# Predictions of a model fitted to DFT for real and hypothetical materials (not first-principles results)

- monolayer SnSe on Pd(100): ML-r²SCAN+rVV10 work of separation without relaxation 2.52 J/m^2
- ZrS3 monolayer/Ag(110): ML-r²SCAN+rVV10 work of separation without relaxation 0.76 J/m^2